Estimates, from a fitted model

# ML-estimated band gap [eV]; ML-estimated formation enthalpy [eV/atom]; ML-estimated atomic volume [Å³]
NbCuS3 = 1.07 -0.9 19.84
Sr0.97Nd0.03SnO3 = 4.43 -2.6 13.18
SnTe8O6F4 = 2.25 -1.2 20.3
Bi2Ca2Sr = 0.90 -1.0 36.8
TeMgIn0.1Bi0.9 = 0.63 -0.58 30.8
YAsSe2O8 = 4.78 -1.8 13.69
La1.5Bi0.5S3 = 1.55 -1.9 24.6
tetragonal ZrSeO (P4/nmm, #129) = 2.08 -2.7 16.39
ScOCl = 5.73 -3.3 17.89
Sn4Ta1.98Nb0.02O9 = 2.66 -2.2 16.39
KCa2BBr2O3 = 6.45 -2.8 22.6
Eu0.08Ba0.92Ga2SnS6 (R3) = 2.83 -1.2 24.4
SnS0.92Se0.08 = 1.09 -0.51 24.6
La0.0276Fe0.8924O = 0.88 -1.5 10.28
RbAs2HO6 = 4.76 -1.6 14.08
Cs2SnBr3.2Cl2.8 = 3.50 -1.6 33.5
Cs1.99Rb0.01KTbCl6 = 6.60 -2.5 34.6
Rb2PtS1.96Se0.04 = 1.85 -1.1 26.3
Cd0.03Hg0.97S4N3Cl3 = 2.65 0.06 22.7
Rb2VNaS4 = 2.18 -1.3 28.8
Ge0.1Pb0.9O0.9S0.1 = 2.13 -1.2 20.2
AgO8P2Ta = 3.70 -2.4 13.82
Cs6V2Ag2S9 = 1.86 -1.1 32.4
Zn4CuH6O6 = 3.05 -1.2 10.15
EuGe2H2O2 = 1.72 -1.4 15.01
Hg2.95Cd0.05S2ICl = 2.46 -0.44 28.0
La3PrP4 = 0.46 -1.7 26.7
Zn2H9C6N3O5 = 4.20 -0.60 10.28
NaBr0.9Cl0.1 = 6.87 -1.9 26.4
Zn0.67Cd0.33Te = 1.98 -0.55 29.7
Ho1.88Tm0.12O2S = 4.49 -3.7 16.24
Ti6H2S13 = 0.71 -1.3 18.70